Neural-network predictions for known or invented materials:

With ML-DFT-r2SCAN, we obtain for a neutral vacancy on the Zn sublattice (V(Zn)) in cubic O₈Pt₃Zn₂ in P4₃32 (Zn-rich) a ΔE_f of 5.03 eV.
With ML-DFT-r2SCAN, we obtain for a neutral vacancy on the H sublattice (V(H)) in triclinic CaBr₂·4H₂O in P1̄ (H-rich) a ΔE_f of 2.45 eV.
Calculations on a neutral vacancy on the Ga sublattice (V(Ga)) in rhombohedral Cu₃GaTe₄ in R3m (Ga-rich) with ML-r2SCAN+rVV10 yield a ΔE_f of 1.65 eV.
With ML-r2SCAN+rVV10, we obtain for a neutral vacancy on the Te sublattice (V(Te)) in orthorhombic CrTe₂ in Cmc2₁ (Te-rich) a ΔE_f of 1.34 eV.